Machine-learning estimates, not calculations

| Formula | Space group | System | Theory | Result |
|---|---|---|---|---|
| wurtzite GaN | P63mc | complex of the Ga interstitial and W occupying one Ga site at nearest-neighbour separation | surrogate HSE06 | binding energy of the complex formed via W_Ga(+1) + Ga_i(+2) → W_Ga–Ga_i(+3) 0.67 eV |
| rhombohedral LaAlO3 | R-3c | single Zn atom replacing Al and a vacancy left by a missing O atom on neighbouring sites | estimated HSE06 | energy gain upon Zn_Al(-1) + v_O(0) → Zn_Al–v_O(-1) 0.69 eV |
| α-quartz SiO2 | P3221 | Ag on Si's site next to Li on Si's site | ML-estimated HSE06 | fixed-charge binding energy for Ag_Si(-2) + Li_Si(-1) → Ag_Si–Li_Si(-3) 0.6 eV |
| monoclinic HfO2 | - | Mo atom occupying a Hf site beside a Cu_Hf substitution | ML-HSE06 | reaction energy gain for Cu_Hf(-3) + Mo_Hf(-1) → Cu_Hf–Mo_Hf(-4) -0.39 eV |
| 3C-SiC | - | Cr_i defect and one Be atom in an interstitial position side by side | ML-HSE06 | binding energy of the complex formed via Be_i(0) + Cr_i(0) → Be_i–Cr_i(0) 1.23 eV |
| monoclinic ZrO2 | P21/c | Be occupying one Zr site as a nearest neighbour of Mn substituting for Zr | ML-HSE06 | binding energy for all-neutral constituents 0.78 eV |
| diamond cubic Si | Fd-3m | interstitial Co next to interstitial vanadium (V, which isn't a vacancy) | ML-HSE06 | binding energy (positive if they attract) (between neutral defects) 0.93 eV |
| zinc-blende GaAs | - | La replacing a Ga atom paired with interstitial Li | estimated HSE06 | energy lowering upon pairing, La_Ga(0) + Li_i(+1) → La_Ga–Li_i(+1) 0.16 eV |
| zinc-blende BAs | - | C on B's site next to interstitial Cu | ML-predicted HSE06 | binding energy (positive if they attract) (C_B(+1) + Cu_i(+1) → C_B–Cu_i(+2)) -0.33 eV |
| ZnO | P63mc | vacancy-mediated rhenium diffusion, wurtzite, on Zn's site, paired with a vacancy of Zn, charge +3 | estimated r2SCAN | diffusion barrier 2.3 eV |
| theta-Al2O3 | - | B in place of one Al atom paired with Sc at an Al site | ML-estimated HSE06 | binding energy (positive if they attract) (B_Al(0) + Sc_Al(0) → B_Al–Sc_Al(0)) 0.19 eV |
| hexagonal La2O3 | - | interstitially diffusing Cu, q = 0 | ML-estimated HSE06 | migration barrier 0.48 eV |